Rough figures, taken from calculations and perturbed at random

According to approximate HSE06, a S$_{O}$-W$_{Hf}$ pair in m-HfO$_2$ (remark: S_O–W_Hf(+8) may not be converged; the host may rearrange around S_O–W_Hf(+8); the host may rearrange around S_O(+6); S_O(+6) may not be converged; a level of S_O–W_Hf may be missing) has an association energy for (S$_{O}$–W$_{Hf}$) (q = +8) from S$_{O}$ (q = +6) + W$_{Hf}$ (q = +2) (positive if bound) of -2.05 eV. According to approximate HSE06, a C$_{Si}$-Na$_{i}$ pair in Si (remark: the host may rearrange around C_Si–Na_i(-1)) has an association energy for (C$_{Si}$–Na$_{i}$) (q = -1) from C$_{Si}$ (q = 0) + Na$_{i}$ (q = +1) + 2 e⁻ (positive if bound) of 0.51 eV.